| Formula | Symmetry | System | Theory | Result |
|---|---|---|---|---|
| yttrium zirconium arsenide YZrAs₂ | No. 166 | (101̄4) slab | an ML model of the study of adsorption in HSE06+D4 (starting from r2SCAN's structures) | hydrogen adsorption energy E_ads at the HSE06-D4 level 0.33 eV |
| iridium silicide Ir₂Si₃ | No. 194 | (101̄0) slab | ML-PBEsol | surface formation energy 1.50 J/m² |
| IrO₂(110) contact to MoSi₂N₄ monolayer | - | - | ML-r2SCAN+rVV10 | unrelaxed work of adhesion 0.51 J/m² |
| Cs₂Hg₃Ge₂S₈ | No. 2 | - | ML-HSE06 | estimated E_gap 2.85 eV |